{"compound": "BaPt2Bi2", "space_group": "I4/mmm", "method": "ML-r2SCAN+rVV10", "−Re(ε)/Im(ε) at a wavelength of 633 nm": 0.2}
{"compound": "orthorhombic Ga₂CoSb₅Pd₂", "space_group": "No. 25", "method": "ML-r²SCAN", "−Re(ε)/Im(ε) at a wavelength of 633 nm": 0.1}